Estimates, from a fitted model

# ML-estimated Poisson's ratio; ML-estimated volume modulus [GPa]; ML-estimated total thermal conductivity [W/(m K)]
As<sub>2</sub>BeSn, 0.24 70 11.1
Al4SbAs3, 0.27 70 21.4